Predictions of a model fitted to DFT for real and hypothetical materials (not calculations):

compound & theory & remark & barrier height Φ$_{Bn}$ [eV] \\
\hline
Pd$_7$Se$_2$(001)/AlAs(110) Schottky contact & ML-r²SCAN+rVV10 with HSE06 band edges & this method failed a lab check & 1.01 \\
Pd$_2$Si(11$\bar{2}$1)/LaSF(001) Schottky contact & ML-r²SCAN+rVV10 with HSE06 band edges & this method failed a lab check & -0.08 \\
NbIr(100)/hexagonal BN(0001) Schottky contact & ML-r²SCAN+rVV10 with HSE06 band edges & this method failed a lab check & 1.99 \\
PtSb(10$\bar{1}$1)/NaTlO$_2$(10$\bar{1}$4) Schottky contact & ML-r²SCAN+rVV10 with HSE06 band edges & this method failed a lab check & -0.30 \\